Estimated by a model fitted to DFT

Crystal  Method  Remark  Work of separation [J/m²]
Ni3S2(10-11) (R32)/YSi(010) (Cmcm) stack  ML-estimated r2SCAN+rVV10  -  2.11
Cu3Au(111)/BeO(11−20) (wurtzite structure) interface  ML-estimated r2SCAN+rVV10  this method failed a lab check: a work of adhesion's change between two substrates  0.68
ZrOS(100) (P213)/CuCrO2(1-102) (R-3m) stack  ML-estimated r2SCAN+rVV10  -  1.49
ScSb(100) (Fm-3m)/SrZn2P2(0001) (P-3m1) stack  ML-estimated r2SCAN+rVV10  this method failed a lab check: work of separation  0.79
LiRhO2(0001) (R-3m)/Lu2WO6(001) (P2/c) stack  ML-estimated r2SCAN+rVV10  -  1.68
Ni(100) (Fm-3m)/LuPO4(110) (I41/amd) stack  ML-estimated r2SCAN+rVV10  this method failed a lab check: work of separation  1.04
Rh(001) on MgTiO3(10−14) (ilmenite structure)  ML-estimated r2SCAN+rVV10  this method failed a lab check: a work of adhesion's change between two substrates  1.34
MgRh2O4(100) (Fd-3m)/BaSnO3(110) (Pm-3m) stack  ML-estimated r2SCAN+rVV10  -  2.62
Sr2GeSe4(010) (Ama2)/Cu2CdGeTe4(110) (I-42m) stack  ML-estimated r2SCAN+rVV10  -  0.57
C2/m CuAl(001) on P6/mmm TiB2(10-12)  ML-estimated r2SCAN+rVV10  -  3.5
R-3 BiI3(0001) on P63/mmc GaSe(0001)  ML-estimated r2SCAN+rVV10  -  0.2
Pt6Si5(001) (P21/m)/BaAg2(112) (Imma) stack  ML-estimated r2SCAN+rVV10  -  2.23
Pm-3m CoGa(110) on Pm-3m Na3OCl(100)  ML-estimated r2SCAN+rVV10  this method failed a lab check: work of separation  0.96
GeO2(100) (P42/mnm)/KCl(100) (Fm-3m) stack  ML-estimated r2SCAN+rVV10  -  0.35
V3S(110) (I-42m)/Li2Te(111) (Fm-3m) stack  ML-estimated r2SCAN+rVV10  this method failed a lab check: work of separation  0.8
HoHg(111) (Pm-3m)/KNdTe2(0001) (R-3m) stack  ML-estimated r2SCAN+rVV10  this method failed a lab check: work of separation  0.65